Rough figures, taken from calculations and perturbed at random.

Based on approximate DFT (r2SCAN), the upper bound on the migration barrier (in all three dimensions) for Sb migration by the interstitial mechanism in YF3 (Pnma, orthorhombic, charge +3) is estimated at 1.8 eV.
Density functional theory with approximate DFT (r2SCAN) puts the upper bound on the migration barrier (within the (0 1 0) plane) for As$_{i}$ migration in orthorhombic HfO$_2$ (Pca2$_1$, polar orthorhombic, q = -1) at about 1.7 eV.
The short answer is that the approximate DFT (r2SCAN) upper bound on the migration barrier (in all three dimensions) for La$_{i}$ migration in tetragonal ZrSiO$_4$ (I4$_1$/amd, zircon-type, q = +3) (remark: In r2SCAN a form with the displaced host atom further from the guest, or the host further rearranged, lies up to 0.2 eV below the lowest compact form) is about 2.51 eV.
For As$_{i}$ migration in monoclinic ZrO$_2$ (P2$_1$/c, monoclinic, q = +5), the upper bound on the migration barrier (in all three dimensions) expected from approximate DFT (r2SCAN) is 3.4 eV.
In the case of Co$_{i}$ migration in tetragonal ZrSiO$_4$ (I4$_1$/amd, zircon-type, q = +3) (remark: At the highest saddle the closed shell isn't the lowest electronic state; If the spin changes on the way, to 4 unpaired electrons, the barrier in r2SCAN could be as low as 1.07 eV; If the spin changes on the way, to 4 unpaired electrons, the barrier in HSE06 could be as low as 0.86 eV; If the spin changes on the way, to 2 unpaired electrons, the barrier in r2SCAN in the smaller cell could be as low as 1.23 eV), the upper bound on the migration barrier (in all three dimensions) from approximate DFT (r2SCAN) is about 3.7 eV.
The approximate DFT (r2SCAN) functional places the upper bound on the migration barrier (in all three dimensions) for Au$_{i}$ migration in tetragonal GeO$_2$ (P4$_2$/mnm, rutile, q = +3) at 1.57 eV.
The approximate DFT (r2SCAN) functional places the upper bound on the migration barrier (within the (1 0 0) plane) for Zr-vacancy-assisted migration of Zr-site Al in monoclinic ZrO$_2$ (P2$_1$/c, monoclinic, q = -5) (remark: The guest and the vacancy have formal charges of one sign, so they may repel, and be kept together only by the definition) at about 2.3 eV.
For reference, the approximate DFT (r2SCAN) upper bound on the migration barrier (in all three dimensions) for Si$_{i}$ migration in rhombohedral YOF (R$\bar{3}$m, rhombohedral, q = +4) (remark: In r2SCAN a form with the displaced host atom further from the guest, or the host further rearranged, lies up to 0.3 eV below the lowest compact form; In r2SCAN the search met a form with two or more host atoms on other elements' sites, 2.6 eV under the path's top; The r2SCAN search in 96 sites also met a path whose top is at only about 1.6 eV; The lowest form's or the saddle's largest moves, in the smaller cell and then in HSE06, add up to over 0.8 Å, so HSE06's value is less sure) is about 4.52 eV.
The entry for C migration by the vacancy mechanism in ZrSiO4 (I41/amd, zircon-type, on O's site, paired with a vacancy of O, charge 0) (remark: In r2SCAN a form with the empty site further from the guest, or the host further rearranged, lies up to 0.8 eV below the lowest compact form) records the approximate DFT (r2SCAN) upper bound on the migration barrier (in all three dimensions) as 2.05 eV.
At the approximate DFT (r2SCAN) level, the upper bound on the migration barrier (in all three dimensions) for Al-vacancy-assisted migration of Al-site In in hexagonal AlN (P6$_3$mc, wurtzite, q = -3) is 2.5 eV.
The value we adopt for the approximate DFT (r2SCAN) upper bound on the migration barrier (within the (1 0 0) plane) of Fe migration by the interstitial mechanism in Si2N2O (Cmc21, orthorhombic, charge 0, unpaired electrons: 2) is about 1.8 eV.
Modelling Zr$_{i}$ migration in tetragonal ordered In$_{0.5}$Ga$_{0.5}$As (P$\bar{4}$m2, ordered zinc-blende, q = +2) with approximate DFT (r2SCAN), one finds that the upper bound on the migration barrier (in all three dimensions) is about 1.4 eV.
For a system consisting of Na$_{i}$ migration in monoclinic Ga$_2$O$_3$ (C2/m, β-phase, q = +1), the approximate DFT (r2SCAN) upper bound on the migration barrier (in all three dimensions) is 1.38 eV.
